{"formula": "glassy SiSrTiON (20.5 at.% Si, 11.8 at.% Sr, 5.7 at.% Ti, 57.7 at.% O and 4.3 at.% N)", "xc": "an ML model of a learned potential", "density [g/cm³]": 3.28}
{"formula": "glassy Sn-Te-Se (31 at.% Te and 30 at.% Se, balance Sn)", "xc": "ML-r2SCAN+rVV10", "remark": "a learned potential made the glass", "Young's modulus [GPa]": 23.5}
{"formula": "InGaO3 (0001) grown on Ag2SO4 (001)", "xc": "ML-r2SCAN+rVV10 with HSE06 band edges", "valence offset (film less substrate) [eV]": -1.09}
{"formula": "Co4Rh4Si", "sg": "I4/mmm", "xc": "ML-DFT-r2SCAN", "bulk modulus [GPa]": 220}
{"formula": "CuPd(110) on Sr-ended SrHfO3(010) (orthorhombic perovskite structure)", "xc": "ML-r2SCAN+rVV10", "remark": "this method failed a lab check", "work of separation [J/m²]": 1.11}
{"formula": "Mn6SiO8", "sg": "P6_3mc", "xc": "ML-DD-RSH-CAM with spin-orbit coupling", "predicted band gap [eV]": 3.96}
{"formula": "MnCu3Sb5O9F15", "sg": "P-1", "xc": "ML-DFT-r2SCAN", "hole mass [m_e]": 13.8}
{"formula": "CaSe2", "sg": "Pa-3", "xc": "ML-r2SCAN+rVV10", "remark": "without LO-TO splitting", "highest zone-center phonon frequency [cm-1]": 261}